{"formula": "La24Co2Ir3Pd4", "sg": "P4/mbm", "xc": "ML-r2SCAN meta-GGA", "states at Fermi level [per eV per atom]": 1.01}
{"formula": "V20Zn5Au5C6N4", "sg": "Imm2", "xc": "ML-r2SCAN meta-GGA", "states at Fermi level [per eV per atom]": 0.460}
{"formula": "Sr3Ni4Al2", "sg": "Amm2", "xc": "ML-r2SCAN meta-GGA", "states at Fermi level [per eV per atom]": 0.62}
{"formula": "Ca5Fe6", "sg": "Immm", "xc": "ML-r2SCAN meta-GGA", "states at Fermi level [per eV per atom]": 0.72}